A fitted model's guesses for known or invented materials (not calculations)

With ML-r²SCAN+rVV10 with HSE06 band edges, we obtain for 1L PtTe2 in contact with PdBi2 (remark: this method failed a lab check) an n-type barrier height of 0.5 eV.

Calculations on monolayer GeSe on As(0001) with ML-r²SCAN+rVV10 with HSE06 band edges (remark: this method failed a lab check) yield an n-type barrier height of 1.2 eV.

With ML-r²SCAN+rVV10 with HSE06 band edges, we obtain for 1L PdSe2 in contact with Re (0001) (remark: this method failed a lab check) an n-type barrier height of 1.1 eV.

Calculations on monolayer SnSe on ZrSiSe with ML-r²SCAN+rVV10 with HSE06 band edges (remark: this method failed a lab check) yield an n-type barrier height of 1.4 eV.

With ML-r²SCAN+rVV10 with HSE06 band edges, we obtain for 1L GeSe in contact with Ni (100) (remark: this method failed a lab check) an n-type barrier height of 0.8 eV.

With ML-r²SCAN+rVV10 with HSE06 band edges, we obtain for 1L MoSSe (Se side down) in contact with Ir (111) (remark: this method failed a lab check) an n-type barrier height of 1.0 eV.

With ML-r²SCAN+rVV10 with HSE06 band edges, we obtain for 1L MoSe2 in contact with Ta2Se (remark: this method failed a lab check) an n-type barrier height of 0.3 eV.

With ML-r²SCAN+rVV10 with HSE06 band edges, we obtain for monolayer WSSe (Se side down) on TiN(110) (remark: this method failed a lab check) an n-type barrier height of 0.5 eV.

Calculations on 1L InSe in contact with PdBi2 with ML-r²SCAN+rVV10 with HSE06 band edges (remark: this method failed a lab check) yield an n-type barrier height of 0.1 eV.

Calculations on 1L GeSe in contact with Pt3Sn (111) with ML-r²SCAN+rVV10 with HSE06 band edges (remark: this method failed a lab check) yield an n-type barrier height of 1.1 eV.

Calculations on 1L GaSe in contact with Ti3C2Cl2 with ML-r²SCAN+rVV10 with HSE06 band edges (remark: this method failed a lab check) yield an n-type barrier height of 1.2 eV.

With ML-r²SCAN+rVV10 with HSE06 band edges, we obtain for 1L HfS2 in contact with Ni (100) (remark: this method failed a lab check) an n-type barrier height of 0.4 eV.

With ML-r²SCAN+rVV10 with HSE06 band edges, we obtain for 1L WSe2 in contact with NiSi2 (110) (remark: this method failed a lab check) an n-type barrier height of 1.2 eV.

With ML-r²SCAN+rVV10 with HSE06 band edges, we obtain for monolayer SnS on VTe2 (remark: this method failed a lab check) an n-type barrier height of 1.6 eV.

Calculations on 1L WSSe (Se side down) in contact with IrO2 (110) with ML-r²SCAN+rVV10 with HSE06 band edges (remark: this method failed a lab check) yield an n-type barrier height of 1.9 eV.

With ML-r²SCAN+rVV10 with HSE06 band edges, we obtain for monolayer SnS on Ti3C2Cl2 (remark: this method failed a lab check) an n-type barrier height of 1.6 eV.

Calculations on monolayer SnO on TiTe2 with ML-r²SCAN+rVV10 with HSE06 band edges (remark: this method failed a lab check) yield an n-type barrier height of 2.7 eV.

Calculations on 1L GaSe in contact with Mo (111) with ML-r²SCAN+rVV10 with HSE06 band edges (remark: this method failed a lab check) yield an n-type barrier height of 1.2 eV.

With ML-r²SCAN+rVV10 with HSE06 band edges, we obtain for 1L HfSe2 in contact with Tl (10-10) (remark: this method failed a lab check) an n-type barrier height of 0.2 eV.

Calculations on monolayer MoSSe (Se side down) on CoSi2(110) with ML-r²SCAN+rVV10 with HSE06 band edges (remark: this method failed a lab check) yield an n-type barrier height of 0.8 eV.

Calculations on 1L MoTe2 in contact with Sn (101) with ML-r²SCAN+rVV10 with HSE06 band edges (remark: this method failed a lab check) yield an n-type barrier height of 0.6 eV.

With ML-r²SCAN+rVV10 with HSE06 band edges, we obtain for 1L BiOI in contact with Td-WTe2 (remark: this method failed a lab check) an n-type barrier height of -0.1 eV.

With ML-r²SCAN+rVV10 with HSE06 band edges, we obtain for monolayer GeSe on Cr(110) (remark: this method failed a lab check) an n-type barrier height of 1.0 eV.

With ML-r²SCAN+rVV10 with HSE06 band edges, we obtain for monolayer PtSe2 on Ni(100) (remark: this method failed a lab check) an n-type barrier height of 1.1 eV.